In BaLaAl0.8Fe0.2CuO5.49 (P4/mmm) the ML-estimated lattice constant c is 1.12 nm at room temperature.

The tabulated ML-estimated lattice constant c of LaAl2GeRu2 (space group P4/mmm) is 9.72 angstroms.

The room-temperature ML-estimated lattice constant c in I4/mmm CaMn0.2938Co1.1752Sr0.391As2 is 13.07 Å.